However they are worded, all statements below give machine-learned estimates of the named method's results, not calculations or measurements. Some random noise has been added.

Method: surrogate HSE06 hybrid DFT; property: neutral-pair binding energy; structure: a defect pair in monolayer MoTe2 with substitutional Bi on the Mo site next to one C atom adsorbed on the sheet; value: 0.97 eV.
For the Hf_Te substitutional defect and an added Pd atom on top of the layer side by side in monolayer MoTe2 (remark: all defects neutral), the surrogate HSE06 hybrid DFT pair binding energy is 1.8 eV.
Entry for the H_O-S_O associate in monoclinic zirconium oxide: surrogate HSE06 hybrid DFT association energy for neutral pair from neutral constituents (positive means attraction) = about 0.7 eV.
Our surrogate HSE06 hybrid DFT estimate of the binding energy (positive if they attract) (between neutral defects) for In on Ga's site next to P on Sb's site in zinc-blende GaSb (F-43m) is 0.5 eV.
The surrogate HSE06 hybrid DFT value of the Eb for neutral pair from neutral constituents (isolated defects minus complex) for H on O's site next to La on Mg's site in MgO (Fm-3m) is 2.8 eV.
The surrogate HSE06 hybrid DFT data give the binding energy (neutral pair relative to its separate neutral parts, positive if bound) for a defect pair in monolayer MoTe2 with Re occupying one Te site next to substitutional F on the Mo site as about 3.69 eV.
This section concerns a Si–Ni defect pair (Si(S)–Ni(i)) in 2H-tungsten(IV) sulfide (P6_3/mmc, hexagonal), whose pair binding energy (neutral pair from neutral constituents, energy cost of separating the pair) in surrogate HSE06 hybrid DFT is 2.1 eV.
The binding energy for neutral defects (positive means attraction) that surrogate HSE06 hybrid DFT assigns to a Sr_Cd-O_Te pair in zinc-blende CdTe (F-43m) is 0.7 eV.
At the surrogate HSE06 hybrid DFT level, the association energy (positive = bound) for neutral defects for an antimony–tin defect pair (Sb_S–Sn_Zn) in zinc-blende ZnS (F-43m, No. 216) is about 3.6 eV.
The predicted binding energy E$_{b}$ (positive if bound) for neutral defects for a Te–Hf defect pair (Te$_{\mathrm{As}}$–Hf$_{\mathrm{i}}$) in gallium arsenide, using surrogate HSE06 hybrid DFT, is 0.0 eV.
For the (Cl_C + Ca_Si) complex in 4H-SiC (P6₃mc, No. 186), the binding energy (positive if they attract) (between neutral defects) expected from surrogate HSE06 hybrid DFT is 4.6 eV.
Here the binding energy (positive if they attract) (between neutral defects) for the Cr interstitial neighboring the Li interstitial in zinc oxide (ZnO) is given by surrogate HSE06 hybrid DFT as about 0.72 eV.
System: a C dopant on an O site complexed with the Pt interstitial in cuprite Cu₂O; functional: surrogate HSE06 hybrid DFT; binding energy (positive if they attract) (between neutral defects): about 2.85 eV.
The surrogate HSE06 hybrid DFT data give the binding energy of the complex for neutral pair from neutral constituents (> 0 is attractive) for the vacancy–Fe complex (V_{O}–Fe_{Ge}) in tetragonal germanium oxide as 2.28 eV.
As for a pair of adjacent defects in monolayer WS2 comprising a single As atom replacing S and H on the S sublattice, the pair binding strength (energy by which the neutral pair lies below its separate neutral constituents) with surrogate HSE06 hybrid DFT comes out at 0.9 eV.
For the binding energy (positive if they attract) (between neutral defects) of the Br_O–Bi_O center in anatase TiO2, surrogate HSE06 hybrid DFT yields 2.6 eV.
